crystal	symmetry	method	remark	result
Mg2Zn3TeS4	P1	ML-r2SCAN	-	formation energy -1.13 eV/atom
Ga2Sn2O5	#1	ML-r2SCAN	-	electronic permittivity by r2SCAN 4.95
amorphous Mg40Fe35Na25 oxide	-	ML-r²SCAN with HSE06's shift	a learned potential made the glass; this method failed a lab check	estimated Tauc gap 4.08 eV
SrPt2ZnAl	#119	ML-r2SCAN	-	shear modulus 28.0 GPa